Values estimated by a neural network for known or invented materials:

[ML-RPBE] NbCoC2 (111) (space group P4/nmm, no. 129): adsorption energy of NH by RPBE = -0.16 eV
[an ML model of the study of adsorption in HSE06 (starting from r²SCAN's structures)] Sr5Mg2Zn (space group Pbam), (100) surface: adsorption energy of H by HSE06 = -0.68 eV
[ML-r2SCAN meta-GGA] Ba2Ta2O7 (100) (space group Cmcm, no. 63): adsorption energy of S by r2SCAN = -0.08 eV
[ML-r2SCAN meta-GGA] ScMoB4 (space group Pbam), (211) surface: adsorption energy of F by r2SCAN = -2.26 eV
[an ML model of the study of adsorption in HSE06+D4 (starting from r²SCAN's structures)] Sc3Cu4Ga (11-20) (space group R-3m, no. 166): adsorption energy of O by HSE06+D4 = -2.99 eV
[ML-RPBE] PtTe2 (10-10) (space group P6_3mc, no. 186): adsorption energy of N by RPBE = 2.17 eV
[ML-r2SCAN meta-GGA] Mg21Mn3ReSi2Sb (1-20) (space group P-1, no. 2): adsorption energy of S by r2SCAN = -2.48 eV
[ML-r2SCAN meta-GGA] Ca2Cu2Ag (210) (space group P4/mbm, no. 127): adsorption energy of H2O by r2SCAN = -0.80 eV
[ML-RPBE] ZrC (space group Fm-3m), (100) surface: adsorption energy of N by RPBE = -0.10 eV
[ML-r2SCAN meta-GGA] BaSc4O6 (110) (space group Cmcm, no. 63): adsorption energy of F by r2SCAN = -3.31 eV
[ML-RPBE] Ta6W3Tc (001) (space group P2_1/m, no. 11): adsorption energy of C by RPBE = 0.73 eV
[ML-r2SCAN meta-GGA] Ca2LaMgN (102) (space group P4/mmm, no. 123): adsorption energy of F by r2SCAN = -3.30 eV